# Values estimated by a neural network for known or invented materials

When a missing tellurium atom in orthorhombic Bi2Te3 (No. 62) (in the growth that favours it most) is calculated with ML-r²SCAN+rVV10 with HSE06 band edges (remark: further charges may be stable), the E_form (EF at midgap) is 0.73 eV.
We ran ML-r²SCAN with HSE06 band edges on chlorine at the gallium position in tetragonal Ga2Se4Zn (No. 82) (in the growth that favours it most) (remark: further charges may be stable) and found that its E_form (EF at midgap) is 2.56 eV.
We ran ML-r²SCAN+rVV10 with HSE06 band edges on S vacancy in HgCd2SeS2 (Imm2) (in the growth that favours it most) (remark: further charges may be stable) and found that its E_form (EF at midgap) is 1.30 eV.
When the hydrogen interstitial in orthorhombic CaGa2O4 (No. 62) is calculated with an ML model of the study of a defect (r²SCAN, against HSE06's band edges) (remark: further charges may be stable), the mid-gap defect formation energy in the most favourable chemical-potential limit is 0.82 eV.